These calculated values have been blurred a little, so none is exact.

The approximate DFT-HSE06 result for the E_b (positive if bound) for Fermi level at the host's own trapped hole's level of the fluorine-zirconium pair (F_i–Zr_Hf) in m-hafnium oxide (remark: Zr_Hf–F_i(+1) can rearrange into a lower defect; Zr_Hf–F_i can rearrange into a lower defect; F_i(+1) can rearrange into a lower defect; F_i can rearrange into a lower defect) is 0.13 eV.
The short answer is that the approximate HSE06 (Ansatz, unrelaxed, k points: 2) E_seg relative to the bulk for the B-for-Si substitution in layer 1 of a-Ti0.50Si0.50/Si interface sample 14 (site 3, NN: 4 Ti + 2 Si) is about -0.44 eV.
Here the metastable (2+/1+) double donor level above the valence band for Mg on Ti's site next to N on O's site in anatase TiO2 (I41/amd) is given by approximate DFT-HSE06 as about 2.83 eV.
When Tl substituting for Ge or Si at the Si/Si0.75Ge0.25(001) interface (areal density 1.66 × 10¹⁴ cm⁻²) (remark: the alloy is an ordered stand-in) is treated with approximate DFT-HSE06, the interfacial segregation energy relative to bulk Si0.75Ge0.25 is about -0.1 eV.
In the case of monolayer h-BN on Ir(100), the Schottky barrier height for holes from approximate r2SCAN+rVV10 with HSE06 band edges is about 2.30 eV.
For a Σ11(113) grain boundary in Cu with its roomy atom taken out and S for its tight atom, in a 2-fold cell, the grain boundary segregation energy per defect at the approximate DFT-r2SCAN level of theory is about 0.07 eV.
Turning to diffusion of interstitial sulfur in lithium tantalate (R3c, no. 161, rhombohedral, charge state -2) (remark: In r2SCAN a form with the displaced host atom further from the guest, or the host further rearranged, lies up to 0.3 eV below the lowest compact form; The lowest form's or the saddle's largest moves, in the smaller cell and then in HSE06, add up to over 0.8 Å, so HSE06's value is less sure), the approximate DFT-r2SCAN upper bound for the barrier height of long-range 3-D migration amounts to about 0.91 eV.
